ML estimates for real and hypothetical materials (not calculations)

ML-DFT-r2SCAN predicts that amorphous hafnium lanthanum boron oxide (La/(Hf+La+B) = 0.12, B/(Hf+La+B) = 0.05) (remark: a learned potential made the glass) has a static dielectric constant of 19.
ML-DFT-r2SCAN predicts that amorphous Si75B25 oxynitride with 31% N (remark: a learned potential made the glass) has a static dielectric constant of 4.7.